Estimated by a model fitted to DFT

- P-3m1 PtTe2(0001) on R-3m RbYS2(0001): ML-estimated r²SCAN+rVV10 (remark: this method failed a lab check: work of separation) separation work 0.27 J/m²
- ErMg(100) [Pm-3m]/K3OI(100) [Pm-3m] interface: ML-estimated r²SCAN+rVV10 (remark: this method failed a lab check: work of separation) separation work 1.53 J/m²
- Ta3Al2C(100) [P4132]/MgCu2(110) [Fd-3m] interface: ML-estimated r²SCAN+rVV10 separation work 3.63 J/m²
- BaSrTi2O6(100) [I4mm] [perovskite (110)]/SrSnO3(001) [Pnma] interface: ML-estimated r²SCAN+rVV10 separation work 2.89 J/m²
- NiAs(10-11) [P63/mmc]/AlN(10-10) [P63mc] interface: ML-estimated r²SCAN+rVV10 (remark: this method failed a lab check: work of separation) separation work 1.85 J/m²
- PtCoO2(01-12) [R-3m]/MgSiAs2(001) [I-42d] interface: ML-estimated r²SCAN+rVV10 (remark: this method failed a lab check: work of separation) separation work 2.24 J/m²
- P63/mmc Na3P(0001) on P-3m1 SrMg2As2(0001): ML-estimated r²SCAN+rVV10 separation work 0.75 J/m²
- Fm-3m TiN(100) on Fm-3m GdSb(100): ML-estimated r²SCAN+rVV10 separation work 1.61 J/m²